At the ML-r2SCAN level, La₂IrPd₃Ge₄ (space group P4̄m2) shows a shear modulus of 41.8 GPa.
At the ML-r2SCAN level, MnPd10 (space group Pa-3) shows a bulk resistivity at room temperature of 13.1 uOhm cm.
According to ML-r2SCAN, Ba₂Co₃Au₅ (space group P4̄m2) has a shear modulus of 23.7 GPa.
According to an ML model of a dielectric-dependent hybrid+SOC, the β-Al₁.₂₅In₀.₂₅Ga₀.₅O₃/β-Ga₀.₅Al₁.₅O₃ interface, pseudomorphic on β-Al₀.₇₅Ga₁.₂₅O₃(010) (remark: this method failed a lab check) has a VBO (β-Al₁.₂₅In₀.₂₅Ga₀.₅O₃ − β-Al₁.₅Ga₀.₅O₃) of 0.00 eV.
At the ML-r²SCAN+rVV10 level, ordered Sc₃Te₀.₅Se₁.₅ (space group P2₁/m) shows a shear modulus of 34.9 GPa.
According to ML-r2SCAN, CaAgAuSi₂ (space group I4̄m2) has a predicted bandgap of 0.00 eV.
According to ML-r²SCAN+rVV10, the (11-20) surface of K5AuP2 (space group P63/mmc) (from the bulk band edges) has an E_vac − E_VBM of 1.76 eV.
According to ML-r2SCAN, Hf₃TaCo₃CuAsN (space group Pmn2₁) has an E_form of -0.71 eV/atom.
According to ML-r2SCAN, the (112̄0) Hf₉ZrAl₁₄Cu₂₉Mo₇ surface (space group P6/mmm) has an electron work function of 4.38 eV.
At the ML-HSE06 level, the (134̄) C₁₂H₁₂CdF₂N₆ surface (space group P1) (from the bulk band edges) shows an E_vac − E_VBM of 6.82 eV.
According to ML-r2SCAN, Y₄ScTi₄In₈Pd₂Pt₅ (space group P4̄m2) has a plasma energy of 1.96 eV.
According to ML-r²SCAN+rVV10, Y–Hf–P–O–N glass (17 at.% Y, 11.1 at.% Hf, 8.9 at.% P, 49.1 at.% O and 13.9 at.% N) (remark: a learned potential made the glass) has an energy of formation of -3.11 eV/atom.